Machine-learning estimates, not calculations

## film of cubic Ba3SnO (100) on AlB2-type YSi2 (10-10)
surrogate r²SCAN+rVV10 results
work of separation (WoS): 1.39 J m-2

## film of hexagonal NaO (10-10) on rhombohedral RbSmO2 (10-14)
surrogate r²SCAN+rVV10 results
work of separation (WoS): 0.92 J m-2

## film of L12 ThRh3 (111) on cubic LaH2 (111)
surrogate r²SCAN+rVV10 results
work of separation (WoS): 2.64 J m-2

## Ni (001)/β-silicon nitride-type Si3N4 (10−10)
surrogate r²SCAN+rVV10 results
remark: this method failed its lab check
interfacial cleavage energy: 3.02 J m-2

## film of fcc Rh (111) on trigonal CdAs2O6 (10-11)
surrogate r²SCAN+rVV10 results
remark: this method failed a lab check: work of separation
work of separation (WoS): 1.57 J m-2

## film of bcc Mo (111) on orthorhombic CsS (010)
surrogate r²SCAN+rVV10 results
remark: this method failed a lab check: work of separation
work of separation (WoS): 1.41 J m-2

## Al(001) on LaInO3(100) (orthorhombic perovskite structure)
surrogate r²SCAN+rVV10 results
remark: this method failed a lab check: a work of adhesion's change between two substrates
interfacial cleavage energy: 1.87 J m-2

## P63mc MoN(10-10) on Pm-3m BaSnO3(100)
surrogate r²SCAN+rVV10 results
remark: this method failed a lab check: work of separation
work of separation (WoS): 2.29 J m-2